Calculated results with some random noise added

At the approximate r2SCAN level, the 0 state of Ge interstitial in Si2N2O (orthorhombic) shows a rate-limiting migration barrier (along [0 0 1]) of 0.87 eV. At the approximate HSE06 level, F migration by the interstitial mechanism in BAs (space group F-43m) (zinc-blende, charge -1) shows a kinetic barrier to long-range diffusion (in all three dimensions) of 0.4 eV. According to approximate r2SCAN, interstitial H [-1] in polar orthorhombic HfO2 has a migration barrier (along [1 0 0]) of 1 eV. According to approximate HSE06, Br interstitial, q = +1 in SnO (space group P4/nmm) (tetragonal) has a migration energy (within the (0 0 1) plane) of 1.23 eV. According to approximate r2SCAN, vacancy-assisted Cr on Ta sites (with V_Ta) in Ta (bcc) has a migration barrier (in all three dimensions) of 0.98 eV. At the approximate r2SCAN level, arsenic migration by the interstitial mechanism in InP (space group F-43m) (zinc-blende, charge +1) (remark: The lowest form's or the saddle's largest moves, in the smaller cell and then in HSE06, add up to over 0.8 Å, so HSE06's value is less sure) shows a migration energy (in all three dimensions) of 0.61 eV. At the approximate r2SCAN level, N interstitial carrying total charge +1 in SnO2 (space group P42/mnm) (rutile, unpaired electrons: 2) (remark: If the spin changes on the way, to 0 unpaired electrons, the barrier in r2SCAN could be as low as 1.06 eV; If the spin changes on the way, to 0 unpaired electrons, the barrier in HSE06 could be as low as 1.03 eV) shows an energy barrier for diffusion (excluding formation) (along [1 -1 0]) of 1.06 eV. At the approximate HSE06 level, Sb in interstitial configuration carrying total charge -1 in zinc-blende ZnS (remark: In r2SCAN a form with the displaced host atom further from the guest, or the host further rearranged, lies up to 0.2 eV below the lowest compact form) shows an energy barrier for diffusion (excluding formation) (in all three dimensions) of 0.8 eV. According to approximate HSE06, Ag_int [+1] in rutile GeO2 has a long-range migration barrier (along [0 0 1]) of 0.53 eV. At the approximate r2SCAN level, Ge interstitial with charge +2 in SiO2 (space group P3221) (α-quartz) shows a kinetic barrier to long-range diffusion (along [0 0 1]) of 0.24 eV. According to approximate r2SCAN, the -1 state of Sb(As) diffusing via V(As) in AlAs (zinc-blende) has a long-range migration barrier (in all three dimensions) of 2.52 eV. At the approximate HSE06 level, migration of interstitial Ag in CaF2 (space group Fm-3m) (fluorite-type, charge 0, unpaired electrons: 1) shows an activation energy for migration (in all three dimensions) of 1.24 eV. At the approximate HSE06 level, interstitial La in the +3 charge state in Al2O3 (corundum) (remark: r2SCAN's barrier changed by -0.49 eV from the smaller supercell to the larger, so it may not be converged in the cell's size; In r2SCAN a form with the displaced host atom further from the guest, or the host further rearranged, lies up to 0.6 eV below the lowest compact form) shows an activation energy for migration (in all three dimensions) of 3.97 eV. According to approximate r2SCAN, Cl(i)^-1 in zinc-blende GaP has a migration enthalpy (in all three dimensions) of 1.02 eV. At the approximate r2SCAN level, Zn on W moving with a neighbouring V_W in W (bcc) shows a migration enthalpy (in all three dimensions) of 1.91 eV.